ordered Mg$_{0.5}$Cd$_{0.5}$Te (space group P$\bar{4}$m2), Mg-site Ag (Ag$_{\mathrm{Mg}}$) / an ML model of the study of a defect (r2SCAN+rVV10, against HSE06's band edges, with one trapped carrier's self-interaction removed) (remark: further charges may be stable) / mid-gap defect formation energy in the most favourable chemical-potential limit: 0.32 eV
TeCu$_2$Ga$_2$ (space group I4/mmm), paired Ga-on-Cu and Cu-on-Ga antisites, charge: 0 / ML-DFT (r2SCAN) / formation energy of a pair of neighbouring anti-site defects: 0.77 eV
PdSi on InAlP2(001) / ML-DFT (r2SCAN) / interface energy: 0.74 J m⁻²
MgS (magnesium sulphide) (space group P6$_3$mc), (11$\bar{2}$0)-oriented surface / ML-DFT (r2SCAN) / E$_{vac}$ − E$_{VBM}$: 6.73 eV
amorphous Ca38Se43Te19 / ML-r2SCAN+rVV10 (remark: a learned potential made the glass) / energy of formation from the elements: -1.20 eV per atom
Zn2Sb2S6 (space group C2/m), Sb vacancy / ML-hybrid DFT (HSE06) (remark: further charges may be stable) / (1+/0) CTL above the VBM: 0.40 eV
Zn$_{32}$Mg$_7$SrS$_{40}$(1 1 0) (space group P$\bar{1}$), from the bulk band edges / ML-DFT (r2SCAN) / E$_{vac}$ − E$_{VBM}$: 6.16 eV
RbF·H2O (space group C2/m) / ML-DFT (r2SCAN) (remark: without LO-TO splitting) / highest optical phonon frequency at Γ: 3569 1/cm